These calculated values have been blurred a little, so none is exact

When a complex of a C atom occupying an Al site and Mg on the Al site in α-Al2O3 is calculated with approximate HSE06 (remark: C_Al–Mg_Al(-5) has rearranged away from the named sites; the host may rearrange around C_Al–Mg_Al(-5); some electrons of C_Al–Mg_Al(-5) may be the host's own; C_Al–Mg_Al(-5) may not be converged; the host may rearrange around C_Al(-3)), the binding energy (attraction positive) for C_Al(-3) + Mg_Al(-1) + e⁻ → C_Al–Mg_Al(-5) is -0.54 eV.